Estimates, from a fitted model

For each compound: ML-estimated band-gap energy [eV]; ML-estimated enthalpy of formation [eV/atom]; ML-estimated heat conductivity [W/(m K)]
Sb3C4ClO8 is 3.5 -1.08 2.00
CuPrSrO3 is 2.9 -2.70 2.10
Bi3In2IS7 is 1.6 -0.50 0.68
Zn1.9Cd0.1Te3O8 is 3.7 -1.36 1.32
Rb0.3Cs0.7VCu2S4 is 1.5 -0.90 1.15
Sc2InSb3O12 is 4.0 -2.34 15.1
Cd2Ge2BN5 is 2.7 -0.27 7.7
SnRbSb is 0.50 -0.39 1.21
Bi1.49Sb0.51Te2S is 0.28 -0.21 0.77
tetragonal CdMn2O6 (P42/mnm, no. 136) is 1.0 -1.57 4.81
PbMnCr2S5 is 0.9 -0.85 1.12
CaAg2SnSe4 is 1.3 -0.74 0.462
FeIn2Te4 is 0.9 -0.33 1.67
Sr2CaMo0.7W0.3O6 is 2.8 -2.94 2.22
Rb2SnAu2S4 is 2.8 -0.75 0.72
orthorhombic InNaP2Se6 (Fdd2, no. 43) is 2.1 -0.50 1.02
CuInNbSeO3 is 1.3 -1.72 1.65
V2La0.15CeBi0.85O8 is 1.8 -2.69 1.67
Cd3Lu3La3SiO14 is 4.2 -3.14 1.56
Ga0.97Sb1.03Se0.15 is 0.68 -0.25 6.1
AgCeSrS3 is 2.1 -1.89 1.11
Nd4Mg(SbO5)2 is 3.5 -3.00 1.41
AgGaCo4S8 is 0.73 -0.56 2.78
CrPO0.05S3.95 is 1.4 -0.59 4.33
SbSCl is 2.3 -0.62 1.24
Cu3SbTe0.37Se3.63 is 0.36 -0.22 1.72
ScSbYO4Cl is 3.2 -2.92 2.22
MnCoPd2O6 is 0.8 -1.11 5.6
Nb2SiO7 is 3.7 -2.90 2.99
CGe is 2.6 0.12 536
ZnSe0.25O0.75 is 2.4 -1.52 7.6
K0.99Cs0.01Br is 7.2 -2.04 3.24